Rough figures, taken from calculations and perturbed at random

[approximate DFT (r2SCAN)] gallium nitride GaN, migration of the phosphorus interstitial, -1 charge state (remark: In r2SCAN a form with the displaced host atom further from the guest, or the host further rearranged, lies up to 0.5 eV below the lowest compact form): barrier to migration along the (0 0 1) plane = 1.4 eV
[approximate hybrid DFT (HSE06)] HfO2 in Pca21, Zr on Hf's site: (-/0) acceptor level above the valence band = 5.87 eV